Estimates, from a fitted model

For each compound: ML-estimated formation enthalpy per atom [eV per atom]; ML-estimated average volume per atom [Å³]; ML-estimated total thermal conductivity [W/(cm K)]
K2GaF5: -3.07, 16.05, 0.023
HoAs5: -0.53, 22.4, 0.021
Cr2Cu: 0.12, 12.41, 0.22
YTlGe5Rh3: -0.57, 17.47, 0.047
SrCo2O4: -1.88, 11.84, 0.051
N2Br3: 0.24, 28.6, 0.016
InSeBr: -0.82, 30.2, 0.016
N5Sn3: 0.17, 12.10, 0.40
Yb2Se3O9: -2.00, 15.12, 0.026
VPd3F11: -1.98, 13.57, 0.019
Co2SiNi: -0.37, 10.78, 0.31
V4Ag3: 0.13, 15.31, 0.21
Dy2Zr2O7: -3.83, 13.15, 0.019
CoK2SO5: -1.86, 14.68, 0.020
ScNi7: -0.26, 11.99, 0.49
K2CeCl6: -2.28, 29.8, 0.012
Cs2GdAgI6: -1.47, 43.4, 0.0038
PrClS: -2.56, 23.9, 0.016
AgCeF4: -3.36, 14.86, 0.014
Li3Sb3MgSe8: -0.75, 23.9, 0.008
Rb2TiSnH10: -0.17, 14.20, 0.012
Mn2N: -0.38, 10.34, 0.10
SiN: -1.19, 12.03, 1.0
La2H4C5N5: -0.48, 12.10, 0.026
Cs2GdAgCl6: -2.17, 30.9, 0.0052
NbCu3: 0.00, 13.30, 0.41
ZnFe2: -0.02, 12.68, 0.33
CdTeI6: -0.32, 40.6, 0.0047
Sm4CoB3S12: -1.46, 19.65, 0.012
Ir5Pt2: 0.03, 14.38, 1.0
Y5Be2Al4: -0.40, 22.2, 0.10
Al2Cd2O5 (No. 33): -2.46, 11.76, 0.048